According to ML-r2SCAN+rVV10 with HSE06 band edges, the tetragonal AlGaAs2 (112) [zincblende (110)]/4H SiC (11-20) heterojunction has a valence offset (film less substrate) of 0.82 eV.

At the ML-r2SCAN+rVV10 level, bilayer VNi2Te2 (remark: this method failed a lab check) shows a work of separation of 0.381 J/m².

According to ML-r2SCAN+rVV10, K2LiCuCl4 (space group Imma) has an electron effective mass of 0.49 m_e.

At the ML-r2SCAN+rVV10 level, BiMg3Al5O9 (space group Pm) shows a bulk modulus of 125 GPa.

According to an ML model of a dielectric-dependent hybrid with spin–orbit coupling, AgNbO3/YInO3 on LaGaO3(001) (remark: this method failed a lab check) has a hole barrier from the first layer into the second of 0.77 eV.

According to ML-GGA-PBEsol, the (010) face of SrAu2F8 (space group Pnnm) has an ionization potential of 8.83 eV.

According to ML-HSE06 with spin–orbit coupling, the interface of InGaAs (In fraction 0.3125) with AlAsP (P fraction 0.4375), pseudomorphic on In0.5625Al0.4375As(001) (remark: this method failed a lab check) has an electron barrier from the first layer into the second of 0.42 eV.

At the ML-r²SCAN level, the (102) face of MgCu3Se4 (space group I-42m) shows an adsorption energy of OH by r2SCAN of 0.31 eV.

According to ML-r2SCAN+rVV10 with HSE06 band edges, CuAu (101)/CaTiO3 (001) has an electron barrier of 0.49 eV.

According to ML-r2SCAN+rVV10 with HSE06 band edges, Ir (111)/BaWO4 (001) has an electron barrier of 2.54 eV.

At the ML-r²SCAN level, Mn2Ru(CN)6 (space group P-31m) shows an electron effective mass of 1.67 m_e.

According to ML-r²SCAN, Ba4CaTiV2O12 (space group R-3m) has a shear modulus of 47.8 GPa.